rhombohedral Be4BPS4(11-20) surface (R3m, #160) by ML-DFT-r2SCAN -> ionization energy 5.82 eV
trigonal Y2CuFeO5(0001) surface (P31m, #157) by ML-DFT-r2SCAN -> ionization energy 4.77 eV
orthorhombic NaGaGeO4(203) surface (Pnma, #62) by ML-DFT-r2SCAN -> ionization energy 6.63 eV
Na2Ga2SiS6 (P-1), (01-1) surface by ML-r2SCAN+rVV10 -> ionization energy 5.80 eV
tetragonal SrDyAlTiO6(110) surface (P4mm, #99) by ML-DFT-r2SCAN (remark: 4f levels left out) -> ionization energy 6.22 eV
Cs3AsNCl9 (P-3m1), (0001) surface by ML-r2SCAN+rVV10 -> ionization energy 6.20 eV
cubic K2NaInCl6(110) surface (Fm-3m, #225) by ML-r2SCAN+rVV10 -> ionization energy 7.36 eV
β-BiTaO4(001) surface by ML-DFT-r2SCAN -> ionization energy 6.34 eV
CdBeTe2 (I-42d), (110) surface by ML-r2SCAN+rVV10 -> ionization energy 5.58 eV
tetragonal Mn2GeO6(110) surface (P4_2/mnm, #136) by ML-DFT-r2SCAN -> ionization energy 7.54 eV
LaY3Te6 (C2/m), (010) surface by ML-DFT-r2SCAN -> ionization energy 5.31 eV
triclinic Ba4Sr2Ca6As6O3(110) surface (P-1, #2) by ML-DFT-r2SCAN -> ionization energy 2.68 eV